Calculated results with some random noise added

* Mo in Im-3m, Mg_Mo + V_Mo complex, bcc: approximate r2SCAN hopping barrier for long-range diffusion (in all three dimensions) 1.3 eV
* BeO, Na_Be with a neighbouring V_Be in the -3 charge state, wurtzite: approximate r2SCAN (remark: The guest and the vacancy have formal charges of one sign, so they may repel, and be kept together only by the definition) energy barrier for diffusion (excluding formation) (within the (0 0 1) plane) 2.51 eV
* ZnSe, interstitial F atom, q = -1, zinc-blende: approximate HSE06 kinetic barrier to long-range diffusion (in all three dimensions) 0.72 eV
* Al2O3 in C2/m, migration of interstitial gold, θ-phase, charge -1: approximate r2SCAN (remark: In r2SCAN a form with the displaced host atom further from the guest, or the host further rearranged, lies up to 0.5 eV below the lowest compact form) migration barrier (along [0 1 0]) 1.21 eV
* rhombohedral LaAlO3, C(i) in charge state +4: approximate r2SCAN long-range migration barrier (within the (0 0 1) plane) 2.06 eV
* zinc-blende BAs, +1 state of mobile interstitial Cl: approximate r2SCAN migration barrier (in all three dimensions) 1.54 eV
* ZrSiO4 in I41/amd, S on O moving with a neighbouring V_O in charge state +2, zircon-type: approximate r2SCAN migration barrier (in all three dimensions) 2.47 eV
* C, La(i) carrying total charge +3, diamond-cubic: approximate r2SCAN (remark: In r2SCAN, with 2 unpaired electrons, a form that isn't compact lies up to 1.6 eV below the one that the barrier counts from) migration barrier (in all three dimensions) 2.87 eV
* wurtzite ZnO, mobile interstitial K in the +1 charge state: approximate r2SCAN activation energy for migration (within the (0 0 1) plane) 0.33 eV
* Al in Fm-3m, W on the Al site paired with a Al vacancy, fcc: approximate r2SCAN rate-limiting migration barrier (in all three dimensions) 3.14 eV
* Sc2O3 in Ia-3, B migration by the vacancy mechanism, bixbyite, on Sc's site, paired with a vacancy of Sc, charge -3: approximate HSE06 hopping barrier for long-range diffusion (in all three dimensions) 2.61 eV
* HfO2, F on the O site paired with a O vacancy in charge state +3, monoclinic: approximate r2SCAN (remark: The guest and the vacancy have formal charges of one sign, so they may repel, and be kept together only by the definition) long-range migration barrier (within the (1 0 0) plane) 1.15 eV